Machine-learning estimates, not calculations

1. wurtzite AlN (P63mc), Sn_Al-Y_Al pair: estimated HSE06 pair binding energy for a Fermi level at mid-gap -0.02 eV